Machine-learning estimates, not calculations

{"formula": "orthorhombic KNbO₃ (100)/orthorhombic Bi₂O₂S (110) junction", "xc": "surrogate r2SCAN+rVV10", "separation work [J/m2]": 0.42}
{"formula": "P4/mmm NbRu(101) on Cmcm SnSe(111)", "xc": "surrogate r2SCAN+rVV10", "remark": "this method failed a lab check: work of separation", "separation work [J/m2]": 2.54}